{"compound": "cubic ScF₃(110) deposited on cubic CdF₂(110)", "method": "ML-r2SCAN+rVV10 with HSE06 band edges", "conduction band lineup (ScF₃ measured from CdF₂) [eV]": 3.1}
{"compound": "cubic ZnS(110) deposited on orthorhombic LaYO₃(100)", "method": "ML-r2SCAN+rVV10 with HSE06 band edges", "conduction band lineup (ZnS measured from LaYO₃) [eV]": -1.6}
{"compound": "C2/m Ga2O3(100) on R3m GeTe(11-20), fit 2", "method": "ML-r2SCAN+rVV10 with HSE06 band edges", "conduction band lineup (Ga₂O₃ measured from GeTe) [eV]": 0.3}
{"compound": "cubic SrSe(100) deposited on columbite MgNb₂O₆(100)", "method": "ML-r2SCAN+rVV10 with HSE06 band edges", "conduction band lineup (SrSe measured from MgNb₂O₆) [eV]": 0.4}
{"compound": "GaSe(0001) (P6₃/mmc) deposited on tetragonal InGaP₂(100) [zincblende (110)]", "method": "ML-r2SCAN+rVV10 with HSE06 band edges", "conduction band lineup (GaSe measured from InGaP₂) [eV]": -0.1}
{"compound": "spinel ZnAl₂S₄(100) deposited on hexagonal ZnO(112̄0)", "method": "ML-r2SCAN+rVV10 with HSE06 band edges", "conduction band lineup (ZnAl₂S₄ measured from ZnO) [eV]": 1.6}
{"compound": "I4/mmm K2HgO2(001) on Fm-3m ZrO2(110), fit 2", "method": "ML-r2SCAN+rVV10 with HSE06 band edges", "conduction band lineup (K₂HgO₂ measured from ZrO₂) [eV]": -1.8}
{"compound": "orthorhombic CsCuO(110) deposited on TiO₂(110) (P4₂/mnm)", "method": "ML-r2SCAN+rVV10 with HSE06 band edges", "conduction band lineup (CsCuO measured from TiO₂) [eV]": 1.3}
{"compound": "monoclinic SrBi₂O₄(100) deposited on tetragonal BaSrTi₂O₆(100) [perovskite (110)]", "method": "ML-r2SCAN+rVV10 with HSE06 band edges", "conduction band lineup (SrBi₂O₄ measured from BaSrTi₂O₆) [eV]": 1.0}
{"compound": "anti-Ruddlesden–Popper Ca₄Bi₂O(001) deposited on ferroelectric orthorhombic HfO₂(100)", "method": "ML-r2SCAN+rVV10 with HSE06 band edges", "conduction band lineup (Ca₄Bi₂O measured from HfO₂) [eV]": -0.2}
{"compound": "cubic InSb(110) deposited on cubic PbSe(110)", "method": "ML-r2SCAN+rVV10 with HSE06 band edges", "conduction band lineup (InSb measured from PbSe) [eV]": 0.2}
{"compound": "tetragonal AlGaAs₂(100) [zincblende (110)] deposited on half-Heusler YNiSb(110)", "method": "ML-r2SCAN+rVV10 with HSE06 band edges", "conduction band lineup (AlGaAs₂ measured from YNiSb) [eV]": 0.7}
{"compound": "cubic ZrOS(110) deposited on orthorhombic CsPbBr₃(010)", "method": "ML-r2SCAN+rVV10 with HSE06 band edges", "conduction band lineup (ZrOS measured from CsPbBr₃) [eV]": 0.5}
{"compound": "palmierite-type Sr₃V₂O₈(0001) deposited on tetragonal Sr₃Ti₂O₇(001)", "method": "ML-r2SCAN+rVV10 with HSE06 band edges", "conduction band lineup (Sr₃V₂O₈ measured from Sr₃Ti₂O₇) [eV]": 0.6}
{"compound": "monoclinic ZnV₂O₆(001) deposited on tetragonal SrWO₄(101)", "method": "ML-r2SCAN+rVV10 with HSE06 band edges", "conduction band lineup (ZnV₂O₆ measured from SrWO₄) [eV]": -2.1}
{"compound": "I-42d SiO2(100) on Pna21 LiB3O5(210)", "method": "ML-r2SCAN+rVV10 with HSE06 band edges", "conduction band lineup (SiO₂ measured from LiB₃O₅) [eV]": -1.3}
{"compound": "P-3m1 Nd2O2S(01-11) on I4/mmm Ba2HfS4(001)", "method": "ML-r2SCAN+rVV10 with HSE06 band edges", "remark": "4f levels left out", "conduction band lineup (Nd₂O₂S measured from Ba₂HfS₄) [eV]": 1.9}
{"compound": "tetragonal Y₂Ge₂O₇(100) deposited on rhombohedral KHoS₂(0001)", "method": "ML-r2SCAN+rVV10 with HSE06 band edges", "remark": "4f levels left out", "conduction band lineup (Y₂Ge₂O₇ measured from KHoS₂) [eV]": -1.3}
{"compound": "Fm-3m RbF(100) on P63/mmc InGaO3(11-20)", "method": "ML-r2SCAN+rVV10 with HSE06 band edges", "conduction band lineup (RbF measured from InGaO₃) [eV]": 1.9}
{"compound": "cubic MgTe₂(110) deposited on cubic GaP(110)", "method": "ML-r2SCAN+rVV10 with HSE06 band edges", "conduction band lineup (MgTe₂ measured from GaP) [eV]": -0.4}
{"compound": "monoclinic ZnWO₄(111) deposited on tetragonal Sr₄As₂O(001)", "method": "ML-r2SCAN+rVV10 with HSE06 band edges", "conduction band lineup (ZnWO₄ measured from Sr₄As₂O) [eV]": -0.8}
{"compound": "cubic CaTe(100) deposited on palmierite-type Ba₃P₂O₈(0001)", "method": "ML-r2SCAN+rVV10 with HSE06 band edges", "conduction band lineup (CaTe measured from Ba₃P₂O₈) [eV]": -2.1}
{"compound": "trigonal SrMg₂As₂(0001) deposited on trigonal AgScSe₂(101̄0)", "method": "ML-r2SCAN+rVV10 with HSE06 band edges", "conduction band lineup (SrMg₂As₂ measured from AgScSe₂) [eV]": 0.6}
{"compound": "cubic SrTiO₃(110) deposited on tetragonal SrSnO₃(210)", "method": "ML-r2SCAN+rVV10 with HSE06 band edges", "conduction band lineup (SrTiO₃ measured from SrSnO₃) [eV]": 0.2}